compound & functional & remark & estimated Tauc gap [eV] \\
\hline
amorphous MgSiScOx (Mg:Si:Sc = 55:31:14) & ML-r2SCAN with HSE06's shift & a learned potential made the glass; this method failed a lab check & 5.82 \\
amorphous Ta71Si29 oxynitride with 20% N & ML-r2SCAN with HSE06's shift & a learned potential made the glass; this method failed a lab check & 3.85 \\
amorphous AlZrOx (Al:Zr = 92:8) & ML-r2SCAN with HSE06's shift & a learned potential made the glass; this method failed a lab check & 5.69 \\
amorphous Ga–S (11 at.% Ga and 89 at.% S) & ML-r2SCAN with HSE06's shift & a learned potential made the glass; this method failed a lab check & 2.13 \\